Machine-learning estimates, not calculations

{"compound": "rock-salt TiN", "system": "Cu_N–V_N complex", "method": "ML-estimated r2SCAN", "hopping barrier for long-range diffusion [eV]": 3.29}
{"compound": "ZnTe", "system": "As_Te–V_Te pair in the +1 charge state, zinc-blende", "method": "ML-r2SCAN", "migration barrier [eV]": 1.56}
{"compound": "zinc-blende GaSb", "system": "interstitial Se atoms, q = 0", "method": "surrogate r2SCAN", "migration barrier [eV]": 0.88}
{"compound": "zinc-blende AlAs", "system": "C_i [+2]", "method": "ML-estimated HSE06", "energy barrier for diffusion (excluding formation) [eV]": 1.07}
{"compound": "HfO2", "system": "As_Hf–V_Hf pair in charge state -3, monoclinic", "method": "surrogate r2SCAN", "migration energy [eV]": 3.8}
{"compound": "InGaAs2", "space_group": "P-4m2", "system": "interstitially diffusing Ti [+1], ordered zinc-blende", "method": "ML-predicted HSE06", "migration barrier [eV]": 1}
{"compound": "LaAlO3", "space_group": "R-3c", "system": "0 state of Si(i), rhombohedral", "method": "ML-estimated HSE06", "migration enthalpy [eV]": 1.28}
{"compound": "zinc-blende GaP", "system": "N_P bound to a nearest-neighbour P vacancy carrying total charge -2", "method": "surrogate r2SCAN", "energy barrier for diffusion (excluding formation) [eV]": 2.67}